Estimates from a network trained on simulations for materials that may not exist (not calculations):

Au4Sc3LaCa8Ba4 (No. 160) | ML-r²SCAN | estimated energy gap 0.00 eV
Al7Ru5Ba6 (No. 160) | ML-r²SCAN | estimated energy gap 0.00 eV